Within ML-r2SCAN+rVV10 with HSE06 band edges, PrCuS2(110)/ZrSe3(001) (remark: 4f levels left out) is found to have a VBO (PrCuS2 relative to ZrSe3) of 0.36 eV.
Within ML-DFT-r2SCAN, CaYMg4Sc5Al9 (space group R-3m, rhombohedral) is found to have an unscreened plasma frequency of 3.15 eV.
ordered Zn0.5Mg0.5S (space group I-42d, tetragonal) was studied in ML-DFT-HSE06, where its high-frequency relative permittivity equals 4.39.
Within ML-r2SCAN+rVV10 with HSE06 band edges, a Ni(111)/Li2CO3(001) stack is found to have an electron Schottky barrier of 4.10 eV.
Within ML-r2SCAN+rVV10, two-layer Sr2CuO2Br2 (remark: this method failed a lab check) is found to have a separation work of 0.297 J/m2.
ordered Ba0.25Ca0.75Ni2As4 (space group Immm, orthorhombic) was studied in ML-DFT-r2SCAN, where its ΔEf equals -0.56 eV/atom.
Within ML-DFT-r2SCAN, amorphous Nb50Zr34Ta16 oxide (remark: a learned potential made the glass) is found to have an εs of 22.1.
amorphous Zn60Sn27Pb13 oxide was studied in ML-r2SCAN+rVV10 (remark: a learned potential made the glass), where its material density equals 6.45 g cm⁻³.
amorphous Ta57As43 oxynitride with 20% N was studied in ML-DFT-HSE06 (remark: a learned potential made the glass), where its estimated electronic band gap taking tail states into account equals 3.44 eV.
Within ML-DFT-HSE06, a tellurium atom occupying an arsenic lattice site in Ba3As14 (space group P21/c, monoclinic) (remark: further charges may be stable) is found to have a donor level (+/0) above Ev of 1.23 eV.
Within ML-HSE06 with spin–orbit coupling, a GaAs0.9375P0.0625/Hg0.1875Cd0.8125S heterostructure grown on InP(001) (remark: this method failed a lab check) is found to have a VBO (GaAs0.9375P0.0625 relative to Hg0.1875Cd0.8125S) of 1.28 eV.
Within ML-r2SCANh, Cu4HfTe4 (space group Ccce, orthorhombic) is found to have a high-frequency relative permittivity of 8.8.